Rough figures, taken from calculations and perturbed at random

zinc-blende GaAs, one S atom in place of a host As atom next to Ga substituting for As / approximate HSE06 / E_C − ε(0/-1): 0.88 eV
alpha-Al2O3 [R-3c], Zn on the Al site beside a Mg atom occupying an Al site / approximate HSE06 / CBM-referenced depth of ε(-1/-2): 6.21 eV
3C-SiC, Al_Si-V_Si complex / approximate HSE06 (remark: Al_Si–v_Si(-1) can rearrange into a lower defect; Al_Si–v_Si can rearrange into a lower defect) / distance of the -1/-2 level below the conduction band: 0.38 eV
HfO2 [Pca21], vacancy left by a missing O atom next to N on the O sublattice / approximate HSE06 (remark: the host may rearrange around N_O–v_O(+7); N_O–v_O(+7) may not be converged; N_O–v_O(+6) may not be converged; a level of N_O–v_O may be missing) / energy of the +7/+6 transition below the conduction band bottom: 5.66 eV
diamond, substitutional Ge on the C sublattice paired with a vacancy on the C site / approximate HSE06 / E_C − ε(0/-1): 3.4 eV
zinc-blende ZnS, Cl on the S sublattice with a vacancy left by a missing S atom as its nearest neighbour / approximate HSE06 (remark: the host may rearrange around Cl_S–v_S(0)) / E_C − ε(+1/0): 0.96 eV
hexagonal BN, first-neighbour pair formed by the Mg-on-B substitution and a single Be atom replacing B / approximate HSE06 (remark: the host may rearrange around Be_B–Mg_B(+1); Be_B–Mg_B(0) has rearranged away from the named sites) / distance of the +1/0 level below the conduction band: 5.78 eV
bixbyite Sc2O3, N_O-Si_Sc complex / approximate HSE06 / E_C − ε(+4/+3): 4.37 eV
germanium, V_Ge-O_i pair / approximate HSE06 / 0/-1 transition level relative to the CBM (downward): 0.61 eV
CaF2 [Fm-3m], nearest-neighbour configuration of a single La atom replacing Ca and a single La atom replacing Ca / approximate HSE06 / distance of the +2/+1 level below the conduction band: 2.06 eV
bixbyite In2O3, C_O-Mg_In pair / approximate HSE06 (remark: C_O–Mg_In(+3) has rearranged away from the named sites; at or just beyond a band edge in HSE06) / ε(+3/0) measured down from the conduction band edge: 0.02 eV
anatase TiO2 [I41/amd], F on O's site next to N on O's site / approximate HSE06 (remark: F_O–N_O(+6) has rearranged away from the named sites; F_O–N_O(+6) may not be converged) / energy of the +6/0 transition below the conduction band bottom: 1.53 eV